Compound & Symmetry & Theory & Shear modulus of elasticity [GPa] \\
\hline
La2Ga3Al & #69 & ML-r2SCAN meta-GGA & 55 \\